Estimated by a model fitted to DFT

- LaZn(110) [Pm-3m] with a Mo(100) [Im-3m] overlayer: ML-r²SCAN+rVV10 work of separation 3.43 J/m²
- YGe3(010) [Cmcm] with a Ru5Si3(010) [Pbam] overlayer: ML-r²SCAN+rVV10 work of separation 3.75 J/m²
- NaN3(01-12) [R-3m] with a TaO2(110) [P42/mnm] overlayer: ML-r²SCAN+rVV10 (remark: this method failed a lab check: work of separation) work of separation 0.85 J/m²
- AlPO4(10-10) [P3121] with a Zn2PN3(100) [Cmc21] overlayer: ML-r²SCAN+rVV10 work of separation 0.61 J/m²
- ZnSnP2(110) [I-42d] with a Ti3AlC2(0001) [P63/mmc] overlayer: ML-r²SCAN+rVV10 (remark: this method failed a lab check: work of separation) work of separation 3.14 J/m²
- BaPdS2(010) [Cmcm] with an AlInN2(110) [Pmc21] [wurtzite (10-10)] overlayer: ML-r²SCAN+rVV10 work of separation 1.64 J/m²
- SiC2N4(111) [Pn-3m] with an Os(0001) [P63/mmc] overlayer: ML-r²SCAN+rVV10 (remark: this method failed a lab check: work of separation) work of separation 1.46 J/m²
- Al2O3(01-12) [R-3c] with an YbIn(111) [Pm-3m] overlayer: ML-r²SCAN+rVV10 (remark: this method failed a lab check: work of separation) work of separation 1.43 J/m²
- Tl(10-11) [P63/mmc] with a NbPd3(101) [I4/mmm] overlayer: ML-r²SCAN+rVV10 work of separation 2.4 J/m²
- ZrTe(10-10) [P-6m2] with an YB2(10-10) [P6/mmm] overlayer: ML-r²SCAN+rVV10 work of separation 1.72 J/m²
- TaSi2(0001) [P6422] with a ThNi2(10-10) [P6/mmm] overlayer: ML-r²SCAN+rVV10 work of separation 4.86 J/m²
- Sn(100) on HfO2(001) (tetragonal zirconia structure): ML-r²SCAN+rVV10 (remark: this method failed a lab check: a work of adhesion's change between two substrates) work of separation 0.46 J/m²
- Ca3SiO(001) [Pnma] with a CoAl(110) [Pm-3m] overlayer: ML-r²SCAN+rVV10 (remark: this method failed a lab check: work of separation) work of separation 1.44 J/m²
- CoGe(001) [C2/m] with a ScSi(010) [Cmcm] overlayer: ML-r²SCAN+rVV10 work of separation 3.76 J/m²
- V2O5(001) [P21/m] with a Sb2TeSe2(0001) [R3m] overlayer: ML-r²SCAN+rVV10 work of separation 0.32 J/m²
- CaO2(001) [I4/mmm] with a FePt(101) [P4/mmm] overlayer: ML-r²SCAN+rVV10 (remark: this method failed a lab check: work of separation) work of separation 3.72 J/m²